All values below are estimates from a machine-learned model of what the named method would give, not calculations or measurements. Some random noise has been added.

In the case of a single Ni atom replacing Si next to Ni at a site normally held by Si in silicon, the binding energy (drop in energy from two distant neutral defects to one neutral pair) from ML-HSE06 is about 0.0 eV.
For a film of Ta(110) on ZrO2(101) (tetragonal zirconia structure) with C at a dose of 7.3e14 cm^-2 at the interface (remark: this method failed a lab check: a work of adhesion's change between two substrates), we find the ML-r2SCAN+rVV10 relaxed film-substrate work of separation to be 0.7 J/m².
The entry for Nb(110) on MoO2(010) (tugarinovite structure) with a sheet density of 1.2e15 Cl atoms per cm² where the two meet (remark: this method has passed no lab check, and failed one on pairs that react) records the ML-r2SCAN+rVV10 impurity-modified work of separation as about 0.61 J/m2.
According to ML-HSE06, the defect-pair binding energy (all species neutral, positive for attraction) for a single Li interstitial immediately neighbouring As at a site normally held by In in bixbyite In2O3 equals 0.4 eV.
ML-HSE06 pair dissociation energy (energy needed to split the neutral pair into isolated neutral defects) for one Al atom in an interstitial position as a nearest neighbour of one Cl atom in an interstitial position in Si: 0.8 eV.
Q: What is the ML-r2SCAN dopant segregation energy (positive if the dopant prefers the semiconductor interior to every interface site) for Al on a host lattice site at the boundary between Si(001) and a film of LaSn3 (remark: an idealized interface)? A: -1.27 eV.
